# Properties predicted by machine learning (not simulated directly)

| Crystal | Method | Remark | Φ_m,eff [eV] |
|---|---|---|---|
| Sn3Si on amorphous HfO2 | ML-DFT-r2SCAN | a learned potential made the glass; this method failed a lab check | 4.07 |
| Cd3Ni electrode on SiO2 | ML-DFT-r2SCAN | a learned potential made the glass; this method failed a lab check | 3.80 |
| Nb3Ti electrode on Al2O3 | ML-DFT-r2SCAN | a learned potential made the glass; this method failed a lab check | 3.82 |
| PtTl electrode on HfO2 | ML-DFT-r2SCAN | a learned potential made the glass; this method failed a lab check | 4.22 |